Rough figures, taken from calculations and perturbed at random

1. wurtzite ZnO [P63mc], Ag on the Zn sublattice adjacent to Li substituting for Zn: approximate HSE06 (remark: a level of Li_Zn(0) may be missing; Li_Zn probably holds its hole too weakly here) binding energy at E_F = the valence band's top 0.43 eV
2. polar orthorhombic HfO2, substitutional Ta on the Hf sublattice next to Zr in place of one Hf atom: approximate HSE06 (remark: some electrons of Ta_Hf–Zr_Hf(-4) may be the host's own; some electrons of Ta_Hf–Zr_Hf(-5) may be the host's own; Ta_Hf–Zr_Hf(-5) may not be converged) distance of the -4/-5 level below the conduction band 0.31 eV
3. alpha-Al2O3 [R-3c], Ga_Al-O_i complex: approximate HSE06 transition level above valence band (0/-2) 4.17 eV
4. HfZrO4 [Pc], Ga at a site normally held by Hf and the C-on-O substitution side by side, an ordered alloy: approximate HSE06 binding energy in the neutral charge state 4.73 eV